Values estimated by a neural network (not calculations)

[ML-r2SCAN shifted to the HSE06 gap] Li2TlIO6 [R3]: direct optical absorption onset E_onset at 1 μm⁻¹ = 3.09 eV
[ML-r2SCAN shifted to the HSE06 gap] Ca5BeN4 [Pmmn, no. 59]: direct optical absorption onset E_onset at 1 μm⁻¹ = 2.36 eV
[ML-r2SCAN+rVV10 shifted to the HSE06 gap] C12H26S2 [P-1, no. 2]: direct optical absorption onset E_onset at 1 μm⁻¹ = 5.90 eV
[ML-r2SCAN shifted to the HSE06 gap] SrTi2WO8 [C2/m, no. 12]: direct optical absorption onset E_onset at 1 μm⁻¹ = 4.22 eV